In place of calculations or measurements, all entries below give a machine-learned model's estimate of what the named method would yield. Some random noise has been added.

Question: For the amorphous Al0.6Hf0.4O1.7/SiGe(001) heterointerface hosting an extra Zr atom between lattice sites (remark: an idealized interface; a learned potential made the glass), what is the interface segregation energy in ML-estimated r2SCAN? Answer: about -3.96 eV.
As for Sb substituting for Si at the boundary between SiGe(110) and a film of V5Si3 (relaxed from COD 1539602) (remark: an idealized interface), the interface segregation energy (referenced to the dopant inside the semiconductor, negative if the best interface site attracts it) with ML-estimated r2SCAN comes out at -0.9 eV.
For reference, the ML-estimated r2SCAN segregation energy (energy change on moving the dopant from inside the semiconductor to its most stable interface site) for As substituting for Ge located at the Ge(111)/PtGe2 (CaCl2 type) boundary (remark: an idealized interface) is -1.0 eV.
Note on a substitutional Zn atom in the interfacial region of Er/Si(111) (remark: an idealized interface): interfacial dopant segregation energy with ML-estimated r2SCAN is -1.4 eV.
The short answer is that the ML-estimated r2SCAN energy of segregation (dopant at the optimal interface site minus dopant in the semiconductor) for interstitial Au at the boundary between Ge(110) and a film of Yb (remark: an idealized interface) is -3.2 eV.
In ML-estimated r2SCAN, the solute segregation energy (energy with the dopant at its preferred interface site less that with it in the semiconductor) associated with an interface between Ca and Si(110) containing an interstitial Hf atom (remark: an idealized interface) is -2.61 eV.
For reference, the ML-estimated r2SCAN best-site segregation energy for one As atom in place of a host Si atom where Ni3Sn4 (relaxed from COD 2106093) meets Si(111) (remark: an idealized interface) is -0.8 eV.
With exchange and correlation described by ML-estimated r2SCAN, the dopant segregation energy (best interface site relative to the semiconductor interior, negative if the interface is preferred) for Er (hcp) on SiGe(001) with the Au_i defect at the interface (remark: an idealized interface) is about -3.5 eV.
With ML-estimated r2SCAN, the bulk-to-interface transfer energy (dopant energy at the best interface site minus that in the semiconductor) for TaC on SiGe(110) with substitutional Sn at the interface (remark: an idealized interface) is about 0.2 eV.
